Surrogate-model predictions

estimated HSE06 run on wurtzite ZnO (space group P63mc), Li on Zn's site next to interstitial Mn finished: binding energy (positive if bound) for Li_Zn⁻¹ + Mnᵢ⁺⁴ -> (Li_Zn–Mnᵢ)⁺³ = 2.98 eV
ML-predicted HSE06 run on ferroelectric orthorhombic HfO₂, defect pair of a Hf-site vacancy and N on the O site finished: binding energy (positive if bound) for N_O⁺¹ + V_Hf⁻¹ -> (N_O–V_Hf)⁰ = 4.27 eV